Properties predicted by machine learning for possibly hypothetical materials

Formula & Theory & Remark & Result \\
\hline
ZnTe$_{0.4375}$S$_{0.5625}$–In$_{0.625}$Al$_{0.375}$As$_{0.8125}$Sb$_{0.1875}$ heterointerface, strained to InP (110) & ML-HSE06 + spin-orbit coupling & this method failed a lab check & valence band discontinuity ΔE$_v$ (positive if higher in ZnS$_{0.5625}$Te$_{0.4375}$) -0.6 eV \\
In0.5Al0.125Ga0.375As/In0.4375Al0.5625As on AlSb(001) & ML-HSE06 + spin-orbit coupling & this method failed a lab check & valence band discontinuity ΔE$_v$ (positive if higher in In$_{0.5}$Al$_{0.125}$Ga$_{0.375}$As) 0.2 eV \\
GaP$_{0.0625}$As$_{0.9375}$–Al$_{0.4375}$In$_{0.5625}$P heterointerface, strained to Al$_{0.8125}$Ga$_{0.1875}$As (001) & ML-HSE06 + spin-orbit coupling & this method failed a lab check & valence band discontinuity ΔE$_v$ (positive if higher in GaAs$_{0.9375}$P$_{0.0625}$) 0.7 eV \\
GaSb–In$_{0.3125}$Al$_{0.5}$Ga$_{0.1875}$As heterointerface, strained to InP (001) & ML-HSE06 + spin-orbit coupling & this method failed a lab check & valence band discontinuity ΔE$_v$ (positive if higher in GaSb) 1.1 eV \\
Zn0.6875Cd0.3125Se/Zn0.5625Cd0.1875Mg0.25S0.3125Se0.6875 on ZnSe(110) & ML-HSE06 + spin-orbit coupling & this method failed a lab check & valence band discontinuity ΔE$_v$ (positive if higher in Zn$_{0.6875}$Cd$_{0.3125}$Se) 0.4 eV \\
Ge$_{0.8125}$Si$_{0.1875}$–Ge$_{0.53125}$Si$_{0.46875}$ heterointerface, strained to Ge (110) & ML-HSE06 + spin-orbit coupling & this method failed a lab check & valence band discontinuity ΔE$_v$ (positive if higher in Si$_{0.1875}$Ge$_{0.8125}$) 0.2 eV \\
Zn0.25Cd0.75Te/CdSe0.9375Te0.0625 on Zn0.52Cd0.48Se(110) & ML-HSE06 + spin-orbit coupling & this method failed a lab check & valence band discontinuity ΔE$_v$ (positive if higher in Zn$_{0.25}$Cd$_{0.75}$Te) 0.9 eV \\
Mg$_{0.75}$Zn$_{0.25}$S–In$_{0.1875}$Al$_{0.375}$Ga$_{0.4375}$P heterointerface, strained to Al$_{0.125}$Ga$_{0.875}$P (001) & ML-HSE06 + spin-orbit coupling & this method failed a lab check & valence band discontinuity ΔE$_v$ (positive if higher in Zn$_{0.25}$Mg$_{0.75}$S) -1.7 eV \\
In$_{0.125}$Al$_{0.5}$Ga$_{0.375}$P–In$_{0.1875}$Al$_{0.4375}$Ga$_{0.375}$As$_{0.8125}$P$_{0.1875}$ heterointerface, strained to GaAs (001) & ML-HSE06 + spin-orbit coupling & this method failed a lab check & valence band discontinuity ΔE$_v$ (positive if higher in In$_{0.125}$Al$_{0.5}$Ga$_{0.375}$P) -0.4 eV \\
In0.6875Ga0.3125As/Al0.25Ga0.75As0.875P0.125 on AlAs0.8125P0.1875(110) & ML-HSE06 + spin-orbit coupling & this method failed a lab check & valence band discontinuity ΔE$_v$ (positive if higher in In$_{0.6875}$Ga$_{0.3125}$As) 0.5 eV \\
In$_{0.625}$Al$_{0.0625}$Ga$_{0.3125}$P–Ge heterointerface, strained to Al$_{0.875}$Ga$_{0.125}$P$_{0.6875}$Sb$_{0.3125}$ (110) & ML-HSE06 + spin-orbit coupling & this method failed a lab check & valence band discontinuity ΔE$_v$ (positive if higher in In$_{0.625}$Al$_{0.0625}$Ga$_{0.3125}$P) -1.0 eV \\
Si0.09375Ge0.90625/Si0.03125Ge0.96875 on Si0.75Ge0.25(001) & ML-HSE06 + spin-orbit coupling & this method failed a lab check & valence band discontinuity ΔE$_v$ (positive if higher in Si$_{0.09375}$Ge$_{0.90625}$) -0.1 eV \\